crystal	space group	system	theory	remark	result
Cu2Pd3Te4	P21/c	-	ML-r²SCAN	-	formation energy from the elements -0.23 eV per atom
BiSnF7	P21/c	-	ML-HSE06	-	predicted bandgap 5.68 eV
FeCo5Ge2	Fd-3m	(1 1 1) face	ML-r²SCAN	-	vacuum work function 4.56 eV
In0.5625Ga0.4375As0.0625Sb0.9375/In0.375Al0.625As0.375Sb0.625 on InAs(001)	-	-	ML-HSE06 + SOC	this method failed a lab check	valence band lineup (In0.5625Ga0.4375As0.0625Sb0.9375 measured from In0.375Al0.625As0.375Sb0.625) 0.58 eV
GdInO3(10-10) with a Ru5Si3(010) overlayer	-	-	ML-r²SCAN+rVV10 with HSE06 band edges	this method failed a lab check; 4f levels left out	n-SBH 0.48 eV
interface between crystalline HfVN2 and a-ZrO2, with 2 O/nm² at the interface	-	-	ML-r²SCAN	a learned potential made the glass	W_sep (unrelaxed) 3.91 J m⁻²
ZrTa3Re4	P-3m1	-	ML-r²SCAN	-	predicted bandgap 0.00 eV
Rh3AuCu	P21/m	(1 0 -1) face	ML-r²SCAN	-	specific surface energy 1.79 J m⁻²
Y2TiSnO6	P-6m2	-	ML-r²SCAN+rVV10	-	compression modulus 123 GPa
Cu2CaSiS4	Amm2	-	ML-r²SCAN	-	isotopically pure average lattice thermal conductivity at 300 K (r2SCAN, BTE) 1.60 W m⁻¹ K⁻¹
KAcPdO3	C2/m	(0 0 1) face	ML-r²SCAN	-	ionization potential (IP) 2.53 eV
amorphous Si88Ti10Ta2 oxynitride with 40% N	-	-	ML-r²SCAN	a learned potential made the glass	predicted electronic gap counting tail states 1.99 eV
Pm-3m SrTiO3(100) on P-3m1 SrZn2P2(10-11)	-	-	ML-r²SCAN+rVV10 with HSE06 band edges	-	valence band lineup (SrTiO3 measured from SrZn2P2) -3.08 eV
LiCl(110)/Tl(0001) interface	-	-	ML-r²SCAN+rVV10 with HSE06 band edges	-	n-SBH 3.47 eV
C9H12OS5	P-1	(1 0 -1) face	ML-r²SCAN+rVV10	-	ionization potential (IP) 4.71 eV
NiTaF7	P21/m	-	ML-HSE06	-	electronic contribution to the dielectric constant 2.31
Ag3PO4(110) on top of WSe2(0001)	-	-	ML-r²SCAN+rVV10 with HSE06 band edges	-	valence band lineup (Ag3PO4 measured from WSe2) -0.40 eV
NiCoCuZn	F-43m	Cu and Ni on each other's sites, charge: 0	ML-r²SCAN	-	defect formation energy E_form of a closely spaced antisite pair -0.21 eV
NiGa2S4 bilayer	-	-	ML-r²SCAN+rVV10	this method failed a lab check	work of adhesion 0.271 J m⁻²
melt-quenched amorphous Ga74Sb20Se6	-	-	ML-r²SCAN+rVV10	a learned potential made the glass	mass density (ρ) 5.63 g/cm³
BaNiSn6	R-3m	-	ML-r²SCAN	-	shear elastic modulus 21.5 GPa
IrO2(110)/monolayer SnO junction	-	-	ML-r²SCAN+rVV10 with HSE06 band edges	this method failed a lab check	n-SBH 2.24 eV
Hf	R-3m	dilute Sn solute	ML-r²SCAN+rVV10	-	solution energy E_sol (elemental solute reference) -0.74 eV
CuGaTe2(110) with a NbGa3(112) overlayer	-	-	ML-r²SCAN+rVV10 with HSE06 band edges	this method failed a lab check	n-SBH 0.68 eV
HfCrN	P3m1	(0001) face	ML-r²SCAN	-	DFT-r2SCAN adsorption energy of atomic oxygen -2.98 eV
a-Fe78Hf12W10	-	-	ML-r²SCAN	a learned potential made the glass; the modulus is about 15% above a fully relaxed glass's	elastic modulus 142 GPa
Ge2RuCl6	C2/m	-	ML-G0W0 with spin-orbit coupling	-	predicted bandgap 3.09 eV
Ca2CdZnSe4	I-42m	V_Cd center, growth conditions most conducive to defect formation	ML-r²SCAN with HSE06 band edges	further charges may be stable	defect formation energy E^f for a mid-gap Fermi level 1.58 eV
Mg8Al10Sn12Ru5	R32	-	ML-r²SCAN	-	formation energy from the elements -0.23 eV per atom
melt-quenched amorphous Hf0.64Al0.17Si0.16La0.03O1.55N0.23	-	-	ML-r²SCAN+rVV10	a learned potential made the glass	elastic modulus 140 GPa
Lu3Ag2Zn2	I4/mmm	(1 1 0) face	ML-r²SCAN	-	specific surface energy 1.27 J m⁻²
β-Al0.75In0.25GaO3/β-Al1.25Ga0.75O3 on β-Ga2O3(−201)	-	-	an ML model of a dielectric-dependent hybrid + SOC	this method failed a lab check	valence band lineup (β-Al0.75In0.25GaO3 measured from β-Al1.25Ga0.75O3) 0.34 eV